Surrogate-model predictions for materials that may not exist (not calculations).

ML-r2SCAN+rVV10 gives amorphous (Al2O3)0.527(Ta2O5)0.259(SiO2)0.214 (remark: a learned potential made the glass) a formation energy of -3.10 eV/atom. ML-r2SCAN gives NaPd3H2 (sodium palladium hydride) (Cmmm, no. 65) a shear modulus of 39.4 GPa. ML-r2SCAN+rVV10 with HSE06 band edges gives Ir(001) on CaMoO4(001) (scheelite structure) an electron barrier of 1.10 eV. ML-r2SCAN+rVV10 gives the (11-20) CdInPS surface (R3m, no. 160) a surface energy of 0.69 J/m².